## Hf5Sn3 contact on ZnO(0001)
ML-r2SCAN with HSE06 band edges results
remark: this method failed a lab check
electron barrier: -0.80 eV

## Na2O(111)/Pt(001) interface
ML-r2SCAN+rVV10 with HSE06 band edges results
electron barrier: 2.57 eV

## Co3TaS4 (R3m, rhombohedral)
ML-DFT (r2SCAN) results
bulk modulus: 39.3 GPa

## U2Ga3B9Te6O18 (P1)
ML-DFT (r2SCAN) results
mean electron effective mass: 8.9 electron masses